Machine-learning estimates for materials that may not exist (not calculations).

| formula | symmetry | theory | vibrational Helmholtz energy A$_{vib}$ at 298 K [meV/atom] |
|---|---|---|---|
| CaTi(BO$_{3}$)$_{2}$ | R$\bar{3}$, rhombohedral | ML-r2SCAN meta-GGA | 80 |
| In$_{3}$Sb$_{3}$Te$_{4}$O$_{8}$ | P2/m, monoclinic | ML-r2SCAN+rVV10 | -2 |
| YMn2Si2Pd6 | I4/mmm | ML-r2SCAN meta-GGA | -24 |
| SrNi$_{3}$O$_{7}$ | Pnma, orthorhombic | ML-r2SCAN+U | 54 |
| ErZn2 | Imma | ML-r2SCAN meta-GGA | -45 |
| ordered K$_{2}$Te$_{0.5}$S$_{0.5}$ | R$\bar{3}$m, rhombohedral | ML-r2SCAN+rVV10 | -55 |
| CsN$_{4}$F$_{13}$ | I$\bar{4}$, tetragonal | ML-r2SCAN meta-GGA | 8 |
| Lu$_{2}$PSe | I4$_{1}$/amd, tetragonal | ML-r2SCAN+rVV10 | -28 |
| Ba$_{2}$MgO$_{2}$Se | P4/mmm, tetragonal | ML-r2SCAN meta-GGA | -13 |
| cadmium chromate | C2/m, monoclinic | ML-r2SCAN meta-GGA | 34 |
| TlYbS$_{2}$ | P4$_{2}$mc, tetragonal | ML-r2SCAN+rVV10 | -47 |
| IrPdGe | P4/nmm, tetragonal | ML-r2SCAN meta-GGA | -31 |
| Cu2BeSnS4 | I-42m | ML-r2SCAN meta-GGA | 1 |
| Sr6MgZnO8 | P1 | ML-r2SCAN meta-GGA | 7 |
| LiGd$_{4}$CuO$_{8}$ | Cmmm, orthorhombic | ML-r2SCAN meta-GGA | 25 |
| Nb$_{4}$Ni$_{3}$P$_{4}$N | P6$_{3}$22, hexagonal | ML-r2SCAN meta-GGA | 18 |
| Tm2Te2Se | R-3m | ML-r2SCAN+rVV10 | -57 |
| NaLi$_{2}$Cu(CO$_{3}$)(PO$_{4}$) | P2$_{1}$/m, monoclinic | ML-r2SCAN+U | 69 |
| Ra(AsF$_{6}$)$_{2}$ | P1, triclinic | ML-r2SCAN+rVV10 | 21 |
| RhMo$_{2}$O$_{8}$(O$_{2}$) | P$\bar{1}$, triclinic | ML-r2SCAN+rVV10 | 44 |
| NaZn2(BO3)Cl2 | R32 | ML-r2SCAN meta-GGA | 26 |
| SrPd$_{2}$Ge$_{2}$ | I4/mmm, tetragonal | ML-r2SCAN meta-GGA | -46 |
| ordered ZnIn$_{0.75}$Al$_{0.25}$PTe | R3m, rhombohedral | ML-r2SCAN meta-GGA | -26 |
| Ca$_{3}$LaGe$_{2}$Pd$_{16}$ | F$\bar{4}$3m, cubic | ML-r2SCAN meta-GGA | -43 |